However they are worded, all statements below give machine-learned estimates of the named method's results, not calculations or measurements. Some random noise has been added.

The predicted pair binding strength (energy by which the neutral pair lies below its separate neutral constituents) for Ta occupying one Ge site paired with a single W interstitial at nearest-neighbour distance in GeO2 (P42/mnm), using estimated HSE06, is 0.3 eV.
System: an interface holding C at a dose of 1.2e15 cm^-2 between Bi(0001) and Al-ended V2AlC(0001) (211 MAX structure) (remark: not checked against measurements); functional: estimated r2SCAN; work of separation (relaxed, with the impurity staying on whichever surface gives the lower energy): 0.1 J/m².
Based on estimated HSE06, the neutral binding energy (referenced to the two isolated neutral defects, positive if pairing is favoured) for substitutional O on the C site immediately neighbouring Zr at a site normally held by Si in 3C-SiC is estimated at about 1.58 eV.
Modelling Sn on a host lattice site directly beside S on a host lattice site in Ge (remark: all defects neutral) with estimated HSE06, one finds that the defect-pair binding energy is about 0.3 eV.
Q: What is the estimated r2SCAN+rVV10 film-substrate work of separation (including relaxation, with the impurity remaining on the surface where it is more stable) for Nb(110)/BaO-ended BaTiO3(001) (cubic perovskite structure) with a sheet density of 1.4e15 O atoms per cm² between film and substrate (remark: this method failed a lab check: a work of adhesion's change between two substrates)? A: 1.1 J/m2.
For the Pt-on-Sc substitution as a nearest neighbour of the Cl_i defect in bixbyite Sc2O3, the binding energy (cost of moving the two defects far apart, all species neutral) expected from estimated HSE06 is 1.3 eV.
The entry for an interstitial Cl atom at the buried interface of GdSi2-covered Si(001) (remark: an idealized interface) records the estimated r2SCAN interfacial dopant segregation energy as -5.82 eV.
The estimated HSE06 complex binding energy (sum of the two neutral formation energies minus that of the neutral pair) for a defect pair in SiGe with C occupying one Si site next to the Al_i defect is 1.12 eV.
The short answer is that the estimated HSE06 pair stabilization energy (energy saved by combining two neutral defects into a neutral complex) for one Ni atom adsorbed on the sheet next to an adsorbed Mo atom in monolayer MoS2 is 2.2 eV.
For the Fe_i defect trapped by a vacancy whose nearest neighbours include one Se in silicon, estimated HSE06 gives the interstitial detachment energy (cost of moving the added interstitial far from the cluster, all species neutral) as about 3.0 eV.
Based on estimated HSE06, the pairing energy (isolated neutral defects minus neutral pair, positive if bound) for the Mn_i defect and substitutional Cu on the C site in adjacent positions in the diamond lattice is estimated at 5.3 eV.
